Rough figures, taken from calculations and perturbed at random

Calculations on the 1NN complex of Al substituting for Si with Si on the C sublattice in 4H-SiC with approximate HSE06 yield a binding energy (attraction positive) for Al_Si(-1) + Si_C(0) → Al_Si–Si_C(-1) of -0.23 eV.
Calculations on the Ag_Cu-V_Cu pair in fcc Cu with approximate r2SCAN yield a long-range migration barrier (in all three dimensions) of 0.9 eV.
Calculations on H in interstitial configuration in NiSi (orthorhombic) with approximate r2SCAN yield a long-range migration barrier (along [0 1 0]) of 0.54 eV.
Calculations on F at a site normally held by O immediately neighbouring the F-on-O substitution in α-Al2O3 with approximate HSE06 yield a transition level above valence band (0/-2) of 8.04 eV.
Calculations on the F_O substitutional defect paired with H at an interstitial site at nearest-neighbour distance in α-quartz SiO2 with approximate HSE06 yield a binding energy for E_F pinned at mid-gap of 0.94 eV.
With approximate HSE06, we obtain for a nearest-neighbor pair of an O interstitial and a Mo_In substitution in bixbyite In2O3 a +1/0 ionization level above the VBM of 2.64 eV.
Calculations on a complex of Mg on the B site and a Mg atom occupying a B site in h-BN (space group P63/mmc) with approximate HSE06 (remark: Mg_B–Mg_B(+2) can rearrange into a lower defect; the host may rearrange around Mg_B–Mg_B(+2); Mg_B–Mg_B can rearrange into a lower defect) yield a binding energy of the complex formed via Mg_B(+1) + Mg_B(+1) → Mg_B–Mg_B(+2) of 2 eV.
With approximate HSE06, we obtain for H at an interstitial site with one C atom in an interstitial position as its nearest neighbour in diamond cubic Si a complex binding energy, C_i(0) + H_i(+1) → C_i–H_i(+1) of 2.18 eV.
Calculations on N on C's site next to Sn on C's site in diamond (C) with approximate HSE06 yield a reaction energy gain for N_C(0) + Sn_C(0) → N_C–Sn_C(0) of 1.7 eV.
Calculations on the F_O substitutional defect and the O interstitial on neighbouring sites in hexagonal La2O3 with approximate HSE06 (remark: F_O–O_i(-1) has rearranged away from the named sites; the host may rearrange around F_O–O_i(-3)) yield a transition level above valence band (-1/-3) of 4.74 eV.
Calculations on Al on Zn's site next to a vacancy of Zn in wurtzite ZnO (space group P63mc) with approximate HSE06 yield a neutral complex dissociation energy of 3.01 eV.
With approximate HSE06, we obtain for P_i [-1] in HfZrO4 (ordered ferroelectric) a rate-limiting migration barrier (along [0 0 1]) of 1.08 eV.
With approximate r2SCAN, we obtain for vacancy-mediated chlorine diffusion in ZnSe (space group F-43m) (zinc-blende, on Se's site, paired with a vacancy of Se, charge +1) a rate-limiting migration barrier (in all three dimensions) of 1.92 eV.
Calculations on Si substituting for Ge as a nearest neighbour of As substituting for Ge in rutile GeO2 with approximate HSE06 yield a pair binding energy (As_Ge(+1) + Si_Ge(0) → As_Ge–Si_Ge(+1)) of -0.13 eV.
With approximate HSE06, we obtain for W(i)(+4) in InGaZnO4 (ordered crystalline) (remark: In r2SCAN a form with the displaced host atom further from the guest, or the host further rearranged, lies up to 0.8 eV below the lowest compact form) a hopping barrier for long-range diffusion (along [0 1 0]) of 0.89 eV.
With approximate r2SCAN, we obtain for the Pt_Ag-V_Ag pair in Ag (space group Fm-3m) (fcc) a long-range migration barrier (in all three dimensions) of 1.73 eV.
With approximate HSE06, we obtain for the first-neighbour pair formed by the O-on-P substitution and an extra H atom between lattice sites in zinc-blende InP an association energy for O_P(+1) + H_i(+1) → O_P–H_i(+2) of 0.78 eV.
Calculations on hafnium replacing an aluminum atom paired with a hydrogen atom at an interstitial site in 2H-AlN with approximate HSE06 yield a +2/0 thermodynamic level (from VBM) of 2.66 eV.
With approximate r2SCAN, we obtain for interstitially diffusing Pt in charge state 0 in WSe2 (space group P63/mmc) (bulk 2H) a migration enthalpy (within the (0 0 1) plane) of 0.78 eV.
Calculations on substitutional Ge on the Y site immediately neighbouring H at an interstitial site in cubic Y2O3 (space group Ia-3) with approximate HSE06 yield a neutral-state association energy of 3.36 eV.
Calculations on W-site Pt with an adjacent W vacancy in bcc W with approximate r2SCAN yield a long-range migration barrier (in all three dimensions) of 1.65 eV.
Calculations on Hf substituting for Al paired with an Al vacancy in rhombohedral LaAlO3 with approximate HSE06 (remark: the host may rearrange around Hf_Al–v_Al(+2); the host may rearrange around v_Al(+1)) yield a binding energy (positive if they attract) (Hf_Al(+1) + v_Al(+1) → Hf_Al–v_Al(+2)) of -0.02 eV.
Calculations on a complex of a P_Ge substitution and an O interstitial in SiGe, ordered as zinc blende (the real alloy is random) with approximate HSE06 yield a +1/-1 ionization level above the VBM of 0.82 eV.
Calculations on substitutional F on the O site as a nearest neighbour of Y at a site normally held by Hf in monoclinic HfO2 with approximate HSE06 yield a transition level above valence band (0/-1) of 5.68 eV.